Task: estimate the ML-r²SCAN result for amorphous As70Sc30 oxide (remark: a learned potential made the glass).
Answer: energy of formation -2.34 eV atom⁻¹

Q: What does ML-r²SCAN give for amorphous Sc55Ti27Si18 oxide (remark: a learned potential made the glass)?
A: The energy of formation is -3.29 eV atom⁻¹.

Task: estimate the ML-r²SCAN result for 36.9Al2O3·51.1SiO2·5Y2O3·7.1SrO glass (remark: a learned potential made the glass).
Answer: energy of formation -3.12 eV atom⁻¹

Q: What does ML-r²SCAN give for Si0.81Ta0.19O1.912N0.122 glass (remark: a learned potential made the glass)?
A: The energy of formation is -2.77 eV atom⁻¹.

Task: estimate the ML-r²SCAN+D3 result for Ga18Ge29S53 glass (remark: a learned potential made the glass).
Answer: energy of formation -0.37 eV atom⁻¹

Q: What does ML-r²SCAN give for (TiO2)0.86(SiO2)0.14 glass (remark: a learned potential made the glass)?
A: The energy of formation is -2.79 eV atom⁻¹.

Task: estimate the ML-r²SCAN result for Ge0.59Y0.36Ti0.05O1.108N0.475 glass (remark: a learned potential made the glass).
Answer: energy of formation -2.22 eV atom⁻¹

Task: estimate the ML-r²SCAN result for amorphous Se53Y24Sr23 oxynitride with 31% N (remark: a learned potential made the glass).
Answer: energy of formation -1.97 eV atom⁻¹

Task: estimate the ML-r²SCAN result for 51.1SiO2·40.2TiO2·8.7La2O3 glass (remark: a learned potential made the glass).
Answer: energy of formation -3.10 eV atom⁻¹

Task: estimate the ML-r²SCAN+D3 result for Ge18Sb3Se79 glass (remark: a learned potential made the glass).
Answer: energy of formation -0.08 eV atom⁻¹

Task: estimate the ML-r²SCAN result for amorphous Al52Si37La11 oxide (remark: a learned potential made the glass).
Answer: energy of formation -3.12 eV atom⁻¹

Q: What does ML-r²SCAN give for Si0.47Sr0.41Ta0.12O1.414N0.157 glass (remark: a learned potential made the glass)?
A: The energy of formation is -2.93 eV atom⁻¹.

Task: estimate the ML-r²SCAN result for amorphous Al53Si47 oxynitride with 32% N (remark: a learned potential made the glass).
Answer: energy of formation -2.35 eV atom⁻¹

Q: What does ML-r²SCAN+D3 give for Ga11Si5Te84 glass (remark: a learned potential made the glass)?
A: The energy of formation is 0.00 eV atom⁻¹.

Q: What does ML-r²SCAN+D3 give for Ge4Sb23Te9Se64 glass (remark: a learned potential made the glass)?
A: The energy of formation is -0.08 eV atom⁻¹.

Q: What does ML-r²SCAN+D3 give for amorphous Si11Ge2Se53S34 (remark: a learned potential made the glass)?
A: The energy of formation is -0.11 eV atom⁻¹.